Neural-network predictions for possibly hypothetical materials (not calculations).

ML-DFT (r2SCAN) predicts that LaCuNp2O8 (lanthanum copper neptunium oxide) (P-1) has a Debye temperature θD from the average phonon frequency of 596 K.
ML-DFT (r2SCAN) predicts that As1 O1 P1 (P2_1/c) has a bulk modulus divided by modulus of rigidity of 1.30.
ML-DFT (r2SCAN) predicts that intermetallic TiV2Mn3 (P4/mmm) has a solar absorptance αs (opaque) of 44.3 %.
ML-hybrid DFT (HSE06) gives As4 B1 Ba4 Cl2 Ga1 (P-4) a predicted smallest direct band-gap energy Eg,dir of 1.67 eV.